{"compound": "triclinic Th2Zr2Fe3B6C", "space_group": "No. 1", "method": "ML-DFT-r2SCAN", "resistivity at 300 K [μΩ cm]": 80}
{"compound": "Nb2Ni3Rh3", "space_group": "Pmmm", "method": "ML-DFT-r2SCAN", "formation energy [eV per atom]": -0.41}
{"compound": "orthorhombic BaCuSbBiSe2", "space_group": "No. 63", "method": "ML-r2SCAN+rVV10", "remark": "without LO-TO splitting", "highest zone-center phonon frequency [cm⁻¹]": 189}
{"compound": "TiMoC2", "space_group": "R-3m", "system": "(10-14) surface", "method": "ML-DFT-r2SCAN", "adsorption energy of H by r2SCAN [eV]": -0.03}
{"compound": "glassy S0.51Si0.19Ge0.18Te0.12", "method": "ML-DFT-HSE06", "remark": "a learned potential made the glass", "predicted gap without tail states [eV]": 2.51}
{"compound": "Ba2HgAsP", "space_group": "Cmc21", "method": "ML-DFT-HSE06", "predicted band gap [eV]": 0.66}
{"compound": "Ta(110) on ZnWO4(010) (wolframite structure)", "method": "ML-r2SCAN+rVV10", "remark": "this method failed a lab check", "work of separation [J/m²]": 2.19}
{"compound": "tetragonal YSiGe2N5", "space_group": "No. 123", "system": "Ge_N", "method": "ML-DFT-HSE06", "remark": "further charges may be stable", "transition level above valence band (+1/0) [eV]": 1.74}
{"compound": "LaN12B6", "space_group": "Cmc21", "method": "ML-DFT-r2SCAN", "formation energy [eV per atom]": -0.79}
{"compound": "AuCrS4", "space_group": "P2/m", "system": "F on S's site, in the growth that favours it most", "method": "ML-r2SCAN+rVV10 with HSE06 band edges", "remark": "further charges may be stable", "formation energy with Fermi level in mid gap [eV]": 1.52}
{"compound": "1L-SnS2/TiN(110)", "method": "ML-r2SCAN+rVV10", "unrelaxed work of separation [J/m²]": 4.40}
{"compound": "amorphous Sr50Mo39Si11 oxide", "method": "ML-r2SCAN with HSE06's shift", "remark": "a learned potential made the glass; this method failed a lab check", "predicted Tauc gap [eV]": 4.44}
{"compound": "cubic RhCo3C", "space_group": "No. 221", "method": "ML-DFT-r2SCAN", "shear modulus [GPa]": 95}
{"compound": "glassy HfGeOx (Hf:Ge = 58:42)", "method": "ML-DFT-r2SCAN", "remark": "a learned potential made the glass", "static dielectric constant": 13.4}
{"compound": "monoclinic Ca8CuZn2(301)", "space_group": "No. 8", "method": "ML-RPBE", "adsorption energy of CO by RPBE [eV]": -1.19}
{"compound": "orthorhombic Cd2BeTe2S(310)", "space_group": "No. 36", "system": "from the bulk band edges", "method": "ML-DFT-HSE06", "ionization potential [eV]": 5.88}
{"compound": "ErBi on c-BN(110)", "method": "ML-r2SCAN with HSE06 band edges", "remark": "this method failed a lab check; 4f levels left out", "electron barrier [eV]": 2.46}
{"compound": "MgNiPuO6", "space_group": "C2/c", "method": "ML-r2SCAN+U", "shear modulus [GPa]": 59}
{"compound": "glassy Zr0.57Ti0.26Ba0.17Ox", "method": "ML-r2SCAN+rVV10", "remark": "a learned potential made the glass", "Young's modulus [GPa]": 104}
{"compound": "Sc2Se3(001) [Fddd]/MgWO4(010) [P2/c]", "method": "ML-r2SCAN+rVV10 with HSE06 band edges", "valence offset (film less substrate) [eV]": 3.45}
{"compound": "SrF2(111) [Fm-3m]/Y3TaO7(110) [C2221]", "method": "ML-r2SCAN+rVV10 with HSE06 band edges", "valence offset (film less substrate) [eV]": -2.88}
{"compound": "tetragonal ZnIn2SnSb4", "space_group": "No. 82", "system": "Li_Zn", "method": "ML-r2SCAN+rVV10 with HSE06 band edges", "remark": "further charges may be stable", "transition level above valence band (0/-1) [eV]": 0.01}
{"compound": "amorphous Si92Ni8 oxide", "method": "ML-r2SCAN+rVV10", "remark": "a learned potential made the glass", "Young's modulus [GPa]": 68}
{"compound": "tetragonal Nb4NiSi", "space_group": "No. 124", "method": "ML-r2SCAN+rVV10", "shear modulus [GPa]": 112}